Formula	Space group	Theory	Widest phonon gap [cm-1]
ordered MoSe0.5S1.5	P3m1	ML-r2SCAN+rVV10	24
Na5NbO5	C2/c	ML-r²SCAN	53
Rb3NaW2O8	P-3m1	ML-r²SCAN	460
YHf3N4	P6_3/mmc	ML-r²SCAN	185
CoTl2	I4/mmm	ML-r²SCAN	22
Si2BP	I-42d	ML-r²SCAN	111
Ba2OS	P6_3/mmc	ML-r2SCAN+rVV10	7
PtS2	C2/m	ML-r2SCAN+rVV10	45